Properties predicted by machine learning for materials that may not exist (not simulated directly)

| crystal | symmetry | method | result |
|---|---|---|---|
| ScS2 (scandium sulfide) | P21/c | ML-r2SCAN shifted to the HSE06 gap | direct-transition absorption onset at α = 10 × 10⁴ cm⁻¹ 2.60 eV |
| AgTlNiF6 (silver thallium nickel fluoride) | Pm | ML-HSE06 | V/N 14.1 Å³ per atom |